compound; symmetry; method; remark; result
PdGa3; I4/mmm; ML-PBEsol + spin-orbit coupling; -; electron-phonon resistivity at 300 K 18 μΩ·cm
V15CrSn5Pt; I-42m; ML-r2SCAN; -; shear elastic modulus 74 GPa
Re(0001) on ZrC(110); -; ML-r2SCAN+rVV10; this method failed a lab check; work of separation 4.9 J/m2
PbSi2O5; Pnma; ML-HSE06; -; ε_inf 3.0